* HfTi2In5 (I4/mmm), (114) slab: ML-RPBE ΔE_OH* (RPBE) -1.6 eV
* Mg8In18Cu4Sn3 (P2/m), (10-1) slab: ML-r2SCAN meta-GGA r2SCAN-calculated fluorine adsorption energy ΔE_F -1.7 eV
* BaLa2Ni (R-3m), (10-14) surface: an ML model of the study of adsorption in HSE06 (starting from r2SCAN's structures) HSE06 adsorption energy of F -2.8 eV
* LiPrTe2 (R-3m), (10-14) slab: ML-r2SCAN meta-GGA r2SCAN-calculated oxygen adsorption energy ΔE_O 0.7 eV
* Zn2Al3 (I4/mmm), (001) slab: an ML model of the study of adsorption in HSE06 (starting from r2SCAN's structures) HSE06 adsorption energy of S -1.0 eV
* SrCaAl6S11 (Pmn21), (010) slab: ML-r2SCAN meta-GGA ΔE_ads(OH) at the r²SCAN level -0.2 eV
* Zn3Co4Pd (P4/mmm), (100) slab: ML-RPBE ΔE_CH3* (RPBE) 0.7 eV
* Ba8NiAu2Zn (P2/m), (10-1) slab: an ML model of the study of adsorption in HSE06 (starting from r2SCAN's structures) HSE06 adsorption energy of N -0.8 eV
* Ho5In2Te2 (Cmce), (100) slab: ML-RPBE ΔE_H (RPBE) -0.7 eV
* Zr14Rh3Au3 (P63/mmc), (0001) surface: ML-RPBE ΔE_N (RPBE) -2.8 eV
* GaPtP (P-6m2), (10-11) surface: ML-BEEF-vdW, on RPBE's structures energy of adsorption Ead of nitrogen at the BEEF-vdW level 0.6 eV
* ScTiN (P4/nmm), (001) surface: ML-RPBE ΔE_CO* (RPBE) -2.2 eV
* Co2InAl (Fm-3m), (110) slab: ML-RPBE ΔE_O (RPBE) -0.4 eV
* ScRuGa (P-62m), (11-21) slab: ML-RPBE ΔE_O (RPBE) -1.5 eV
* Hf6NbRh5 (Immm), (001) surface: ML-r2SCAN meta-GGA r2SCAN-calculated nitrogen adsorption energy ΔE_N -2.4 eV
* CaOs2B2 (I4/mmm), (001) slab: ML-RPBE ΔE_H (RPBE) -0.3 eV
* ScHf8MoN12 (P-1), (10-4) surface: an ML model of the study of adsorption in HSE06+D4 (starting from r2SCAN's structures) HSE06+D4 adsorption energy of sulfur -1.8 eV
* Sb2Se2S (R-3m), (0001) slab: ML-r2SCAN meta-GGA r2SCAN-calculated sulfur adsorption energy ΔE_S 1.2 eV
* Ba2YTcO6 (Fm-3m), (211) slab: ML-RPBE ΔE_N (RPBE) 0.7 eV
* Zr9Ta2Co10Si5 (P21), (001) slab: ML-r2SCAN meta-GGA r2SCAN-calculated fluorine adsorption energy ΔE_F -2.6 eV
* CaScCu2 (P4/mmm), (001) slab: ML-RPBE ΔE_N2* (RPBE) -1.1 eV
* Y12Ni6In (Im-3), (100) surface: an ML model of the study of adsorption in HSE06+D4 (starting from r2SCAN's structures) HSE06+D4 adsorption energy of nitrogen -2.8 eV
* FeRhMgGa (F-43m), (110) slab: ML-RPBE ΔE_H (RPBE) -0.5 eV
* Pt3Al7 (Im-3m), (310) slab: an ML model of the study of adsorption in HSE06+D4 (starting from r2SCAN's structures) HSE06+D4 adsorption energy of nitrogen -1.0 eV